Surrogate-model predictions for known or invented materials:

compound & space group & case & functional & IP [eV] \\
\hline
BaFeLa3S7 & P6_3 & (10-10) surface plane, from the bulk band edges & ML-DFT-HSE06 & 5.26 \\